Q: What does ML-HSE give for a N-for-Ti substitution (NTi) in BaO3Ti [R3m, rhombohedral] (remark: further charges may be stable)?
A: The ε(+/0) − E_v is 1.81 eV.

Task: estimate the ML-HSE result for the Cl vacancy (VCl) in 3R-CCl2Lu2 (remark: further charges may be stable).
Answer: ε(+/0) − E_v 1.73 eV

Task: estimate the ML-DD-RSH-CAM result for As on S's site in CuPt2S4 [P2/m] (remark: further charges may be stable).
Answer: ε(+/0) − E_v 0.10 eV

Q: What does ML-r2SCAN with HSE06 band edges give for a P-for-Si substitution (PSi) in Al2Fe3Si3 [P-1, triclinic] (remark: further charges may be stable)?
A: The ε(+/0) − E_v is 0.74 eV.

Task: estimate the ML-DD-RSH-CAM result for Zn on Te's site in MgZn2Te3 [Cc] (remark: further charges may be stable).
Answer: ε(+/0) − E_v 1.41 eV

Task: estimate the ML-r2SCAN with HSE06 band edges result for N on Ga's site in GaN [F-43m] (remark: further charges may be stable).
Answer: ε(+/0) − E_v 1.93 eV

Q: What does ML-HSE give for the Po vacancy (VPo) in BiO4Po [C2, monoclinic] (remark: further charges may be stable)?
A: The ε(+/0) − E_v is 1.18 eV.

Q: What does ML-HSE give for Al vacancy in AgAlO2 [I-42d] (remark: further charges may be stable)?
A: The ε(+/0) − E_v is 0.67 eV.

Q: What does ML-r2SCAN+rVV10 with HSE06 band edges give for Zr on Bi's site in BiF5 [I4/m] (remark: further charges may be stable)?
A: The ε(+/0) − E_v is 1.35 eV.

Q: What does ML-r2SCAN with HSE06 band edges give for a vanadium-for-Sc substitution in Sc3Se6Y [P2_1/m, monoclinic] (remark: further charges may be stable)?
A: The ε(+/0) − E_v is 0.13 eV.

Task: estimate the ML-r2SCAN with HSE06 band edges result for the O vacancy (VO) in O4Sr3Zn [Cmmm, orthorhombic] (remark: further charges may be stable).
Answer: ε(+/0) − E_v 3.07 eV

Q: What does ML-r2SCAN with HSE06 band edges give for a F-for-O substitution (FO) in ILi2O6Sc [R3, rhombohedral] (remark: further charges may be stable)?
A: The ε(+/0) − E_v is 3.10 eV.

Task: estimate the ML-r2SCAN with HSE06 band edges result for a Te-for-Be substitution (TeBe) in Be3Ru [Pnma, orthorhombic] (remark: further charges may be stable).
Answer: ε(+/0) − E_v 0.91 eV

Q: What does ML-r2SCAN with HSE06 band edges give for a Sb-for-Te substitution (SbTe) in O8Te3Zn2 [C2/c, monoclinic] (remark: further charges may be stable)?
A: The ε(+/0) − E_v is 1.38 eV.

Task: estimate the ML-HSE result for a N-for-O substitution (NO) in Al7InO12 [P-1, triclinic] (remark: further charges may be stable).
Answer: ε(+/0) − E_v 1.14 eV

Q: What does ML-r2SCAN with HSE06 band edges give for a Ba-for-K substitution (BaK) in BKNa2O3 [Pmmn, orthorhombic] (remark: further charges may be stable)?
A: The ε(+/0) − E_v is 4.51 eV.

Q: What does ML-r2SCAN with HSE06 band edges give for an As-for-Si substitution (AsSi) in Al4O8Si [C2/m, monoclinic] (remark: further charges may be stable)?
A: The ε(+/0) − E_v is 3.96 eV.

Task: estimate the ML-HSE result for a F-for-Se substitution (FSe) in Cd2HgSe3 [Cc, monoclinic] (remark: further charges may be stable).
Answer: ε(+/0) − E_v 0.94 eV

Task: estimate the ML-r2SCAN with HSE06 band edges result for a W-for-Nb substitution (WNb) in NbO4Y [C2/c, monoclinic] (remark: further charges may be stable).
Answer: ε(+/0) − E_v 3.95 eV

Q: What does ML-HSE give for W on Ta's site in Rb2Ta4O11 [R-3c] (remark: further charges may be stable)?
A: The ε(+/0) − E_v is 3.74 eV.

Q: What does ML-r2SCAN with HSE06 band edges give for N vacancy in La3Th3Se4I3N10 [Cm] (remark: further charges may be stable)?
A: The ε(+/0) − E_v is 1.06 eV.

Q: What does ML-r2SCAN with HSE06 band edges give for an As-for-Cr substitution (As_Cr) in CrO3V [R3c, rhombohedral] (remark: further charges may be stable)?
A: The ε(+/0) − E_v is 1.62 eV.

Q: What does ML-r2SCAN with HSE06 band edges give for the Se self-interstitial (Se_i) in Be3SSe2 [Cc, monoclinic] (remark: further charges may be stable)?
A: The ε(+/0) − E_v is 0.69 eV.

Q: What does ML-r2SCAN with HSE06 band edges give for Mo on V's site in LaVO4 [I41/amd] (remark: further charges may be stable)?
A: The ε(+/0) − E_v is 3.74 eV.

Q: What does ML-HSE give for an O-for-As substitution (OAs) in Al2AsP [R3m, rhombohedral] (remark: further charges may be stable)?
A: The ε(+/0) − E_v is 1.51 eV.

Q: What does ML-r2SCAN+rVV10 with HSE06 band edges give for an Y-for-Hg substitution (YHg) in CdHgTe2 [P3m1, trigonal] (remark: further charges may be stable)?
A: The ε(+/0) − E_v is 0.59 eV.

Task: estimate the ML-HSE result for O vacancy in SrMgO2 [Cmcm] (remark: further charges may be stable).
Answer: ε(+/0) − E_v 3.52 eV

Q: What does ML-HSE give for interstitial Ge in BaGe7P10 [P1] (remark: further charges may be stable)?
A: The ε(+/0) − E_v is 1.13 eV.

Task: estimate the ML-HSE result for a substitutional Sb atom (SbGe) in Ge [Fd-3m, cubic] (remark: further charges may be stable).
Answer: ε(+/0) − E_v 0.91 eV

Q: What does ML-HSE give for a Sr-for-Ag substitution (SrAg) in Ag2GeSTe2 [Cmc2_1, orthorhombic] (remark: further charges may be stable)?
A: The ε(+/0) − E_v is 0.61 eV.

Task: estimate the ML-HSE result for the Na self-interstitial (Na_i) in Na2O2Pd [Immm, orthorhombic] (remark: further charges may be stable).
Answer: ε(+/0) − E_v 2.33 eV

Task: estimate the ML-HSE result for C on As's site in As2Te3 [R-3m] (remark: further charges may be stable).
Answer: ε(+/0) − E_v 0.17 eV